Estimates, from a fitted model

Columns: ML-estimated E_g [eV]; ML-estimated volume per atom [Å³ per atom]; ML-estimated Debye temperature Θ_D [K]; ML-estimated enthalpy of formation [eV/atom]; ML-estimated high-frequency dielectric constant
Sc1.92Sn0.08Te3: 0.59 29.2 230 -1.37 11.9
Na2NiSn3S8: 1.5 22.6 240 -0.71 5.8
KAsS2: 2.2 27.6 190 -0.73 4.59
Ta2PdO2S4: 1.0 16.99 270 -1.40 13.2
NdNb3O9: 3.5 12.77 470 -3.12 5.3
Ge1.2Si1.8Bi3O10.5: 3.7 13.84 350 -2.01 4.29
Rh8O11Cl2: 1.6 11.91 370 -0.90 8.7
Ir0.9Ga0.1Se2: 0.75 19.27 250 -0.44 15.3
CuSnO2: 1.7 14.78 300 -1.27 5.5
Rb3SnTe3: 1.7 42.9 120 -0.97 4.76
La2SnGeO7: 4.4 13.82 430 -2.93 3.81
Sr3La0.98B0.02Nb3O12: 4.2 13.77 430 -3.27 4.36
Cs2HYI6 (Fm-3m): 3.8 43.1 110 -1.49 3.54
O13La0.9Nd0.1: 2.4 15.32 240 -0.53 3.18
Cs2Sn0.9Rh0.1I5.89: 1.2 44.2 97 -1.05 4.75
Cu2Sn0.1Si0.9S3: 2.1 18.06 340 -0.55 7.3
Tb(ClO3)3: 6.9 14.66 260 -0.73 2.81
SrTi0.95Ge0.05O3: 3.2 11.82 520 -3.43 5.3
Sr3Al2B4O12: 6.5 12.47 480 -3.19 2.64
ErP2BiO8: 4.4 13.01 390 -2.65 3.56
Sr0.9988Eu0.0013H0.3F1.7: 8.5 16.01 360 -3.72 2.16
SrLi4(YbO3)2: 3.9 11.40 470 -2.95 3.49
ZnCu1.25Ag0.75SnSe4: 1.0 24.0 220 -0.46 8.7
CsBr3(SO6)2: 4.1 16.94 200 -0.72 3.08
Ga2Ru0.95Ir0.05: 0.41 14.19 430 -0.42 24.3
RbCaCSe3F: 3.1 26.0 190 -1.43 3.80
AgGa3As2Se2: 1.2 23.4 260 -0.46 9.1
K2Zn2Se2O7: 4.8 16.49 280 -1.58 2.85
Na2Ga2SiS6: 3.6 22.7 270 -1.11 4.19
Ba3TiBi2Te3O5: 0.76 23.2 210 -2.09 8.9
ScSbO4: 4.3 11.54 610 -2.65 4.01
MgCu2Ge0.31Sn0.69Se4 (P31): 1.3 23.4 240 -0.60 7.7